Estimates, from a fitted model

Note that the room-temperature ML-estimated dielectric constant of Fe<sub>2</sub>S<sub>6</sub>SnSr is 18.6.
Note that the room-temperature ML-estimated lattice contribution to the thermal conductivity of TbNi0.7326Co0.0074Bi1.9 is 2.98 W/mK.
Note that the room-temperature ML-estimated refractive index n of Na<sub>0.8</sub>K<sub>0.2</sub>AlH<sub>2</sub>CO<sub>5</sub> is 1.52.
Note that the room-temperature ML-estimated band gap of K4Ti2VCoO10 is 2.13 eV.